Learned estimates of DFT results for known or invented materials

Crystal; Space group; Method; Formation energy [eV/atom]
IrAl6Si2; P-62m; ML-r2SCAN meta-GGA; -0.3
YRh2IrW; P4/mmm; ML-r2SCAN meta-GGA; -0.5
ScRu4P2; P42/mnm; ML-MS2; -0.7
Sc2Rh4InAl; P4/mmm; ML-r2SCAN meta-GGA; -1.0
Mn5NS4; I4/mmm; ML-r2SCAN+rVV10; -0.9
Ba16ZrSn7O32; C2/m; ML-r2SCAN+rVV10; -2.8
Sc2Pd6B; R-3m; ML-r2SCAN meta-GGA; -0.8
RbKAu2S2; Amm2; ML-r2SCAN+rVV10; -0.8
Ba3Dy4O9; R32; ML-r2SCAN meta-GGA; -3.5
Mn2RuTe6; P63/mmc; ML-r2SCAN+rVV10; -0.3
CuSbAsO6; C2/c; ML-r2SCAN+U; -1.3
Sc12Al3CuSn2Rh2; Cmcm; ML-r2SCAN meta-GGA; -0.6